compound & space group & theory & volume [Å³ per atom] \\
\hline
Co3Sb(PO4)4 & Pm & ML-r2SCAN+U & 11.7 \\
ZnPt$_2$Te$_4$ (zinc platinum telluride) & Fd-3m & ML-r2SCAN+rVV10 & 25.9 \\